LaAg in Pm-3m by ML-DFT-r2SCAN → phonon-limited resistivity at 300 K 33.9 μΩ cm
Sc2HfN3 in Immm by ML-DFT-r2SCAN → phonon-limited resistivity at 300 K 10.6 μΩ cm